# Neural-network predictions for real and hypothetical materials

Within ML-r2SCAN+rVV10, CsNaYSc2Sb5 [I4/mmm] is found to have a width of hyperbolic range of 0.535 eV.

Within ML-r2SCAN meta-GGA, Cu5Pt4N4 [I4/m] is found to have a width of hyperbolic range of 0.029 eV.

Y3CaSe4 [#65] was studied in ML-r2SCAN meta-GGA, where its width of hyperbolic range equals 0.000 eV.

Au2AgMn3Y4 [#65] was studied in ML-r2SCAN meta-GGA, where its width of hyperbolic range equals 0.000 eV.

Ni6ZrAs4 [#187] was studied in ML-r2SCAN meta-GGA, where its width of hyperbolic range equals 0.000 eV.

Within ML-r2SCAN meta-GGA, Ru2V2Ca [#139] is found to have a width of hyperbolic range of 0.000 eV.

Zn4PtAgBa2 [#38] was studied in ML-r2SCAN meta-GGA, where its width of hyperbolic range equals 0.000 eV.

Sc5Si3C [#193] was studied in ML-r2SCAN meta-GGA, where its width of hyperbolic range equals 0.000 eV.